Machine-learning estimates, not calculations

[ML-HSE06] beta-Si3N4, Ag_Si-C_N pair: pair binding energy at total charge -4 = -1.83 eV
[surrogate HSE06] 4H-SiC, nearest-neighbour configuration of P at a site normally held by Si and the Si vacancy: Fermi-level-dependent binding energy at the valence band's top = 0.03 eV
[ML-estimated HSE06] diamond-cubic Ge (space group Fd-3m), Te on Ge's site next to interstitial C: pair binding energy for a Fermi level at mid-gap = 0.64 eV
[ML-predicted HSE06] C (space group Fd-3m), Li on C's site next to interstitial K: pair binding energy at total charge -2 = 4.35 eV
[ML-predicted HSE06] hexagonal La2O3, C_La-Hf_La pair: binding energy (positive if they attract) (between neutral defects) = 2.34 eV
[estimated HSE06] bulk 2H-MoS2, Mn substituting for Mo with Ca at a site normally held by Mo as its nearest neighbour: equilibrium binding energy at the valence band's top = 0.61 eV
[estimated HSE06] bulk 2H-WSe2, La_W-Mo_W complex: energy released by the reaction La_W(-2) + Mo_W(0) → La_W–Mo_W(-2) = -0.08 eV
[estimated HSE06] wurtzite GaN, 1NN complex of one F atom in place of a host N atom with Ti substituting for Ga: binding energy (positive if they attract) (F_N(0) + Ti_Ga(0) → F_N–Ti_Ga(0)) = 0.62 eV
[ML-estimated HSE06] zinc-blende ZnS (space group F-43m), C at a S site next to a Cd_Zn substitution: binding energy for E_F pinned at mid-gap = 0.4 eV
[surrogate HSE06] hafnon, HfSiO4, Na_Si substitutional defect and a vacancy left by a missing Si atom on neighbouring sites: neutral-state association energy = 2.44 eV
[ML-HSE] cubic BAs (space group F-43m), As on B's site next to interstitial vanadium (V, which isn't a vacancy): E_bind (energy released on pairing) for neutral pair from neutral constituents = 1.02 eV
[estimated HSE06] bixbyite In2O3 (space group Ia-3), As at an In site next to a Ni_i interstitial: binding energy (attraction positive) for As_In(+1) + Ni_i(+1) → As_In–Ni_i(+2) = 0.73 eV